Surrogate-model predictions

formula & symmetry & case & functional & result \\
\hline
HfO2 & Pca21 & O interstitial as a nearest neighbour of Be at a site normally held by Hf & ML-estimated HSE06 & neutral complex dissociation energy 1.97 eV \\
α-quartz SiO2 & P3221 & Na_Si-Sn_Si complex & ML-predicted HSE06 & pair binding energy (Na_Si(0) + Sn_Si(0) → Na_Si–Sn_Si(0)) 0.86 eV \\
hexagonal GaN & - & Y in place of one Ga atom beside Ge on the Ga site & ML-predicted HSE06 & binding energy for E_F pinned at the valence band's top 0.06 eV \\
InGaZnO4 & P2/m & Li-on-Ga substitution in the first coordination shell of Mg substituting for Ga, an ordered alloy & surrogate HSE06 & binding energy with the Fermi level at the conduction band's bottom -0.82 eV \\